## CdNaSbSn (P2_12_12_1), temperature: 300
ML-r²SCAN results
isotropic average of the lattice thermal conductivity tensor at 300 K without isotopic disorder (phonon Boltzmann equation, r2SCAN meta-GGA): 0.82 W m⁻¹ K⁻¹

## Y3InN (Pm-3m), (211) surface
ML-RPBE results
RPBE ΔE_ads(*O): -3.25 eV

## CaF5Lu (C2/c), (11-1) surface plane
ML-r²SCAN results
ionization potential: 8.62 eV

## LiCl(100)/BeSe(100) junction, fit 2
ML-r2SCAN+rVV10 with HSE06 band edges results
valence-band edge of LiCl above that of BeSe: -3.53 eV

## AlLa2 (Pnma)
ML-r²SCAN results
G: 18.4 GPa

## Cs3F5Zn (I4/mcm)
ML-r²SCAN results
bulk modulus: 26.4 GPa

## a-Ge-In-Se (35 at.% In and 15 at.% Se, balance Ge)
ML-r2SCAN+rVV10 results
remark: a learned potential made the glass
formation energy E_f: -0.07 eV atom⁻¹

## AlTa4Te4 (Pbam)
ML-r2SCAN+rVV10 results
estimated band-gap energy: 0.00 eV

## MoIr3 on Cd2SeTe(110)
ML-r2SCAN with HSE06 band edges results
remark: this method failed a lab check
electron Schottky barrier: -0.27 eV

## InP(110) with a MoNi4 overlayer
ML-r²SCAN results
interface energy E_int: 0.24 J/m2

## CsF8OP (P2_1/c)
ML-HSE results
estimated band-gap energy: 5.95 eV

## junction between Al0.0625In0.9375P and In0.6875Ga0.3125As0.5P0.5, pseudomorphic on AlP(110)
ML-HSE06 + spin-orbit coupling results
remark: this method failed a lab check
valence-band edge of In0.9375Al0.0625P above that of In0.6875Ga0.3125As0.5P0.5: -0.31 eV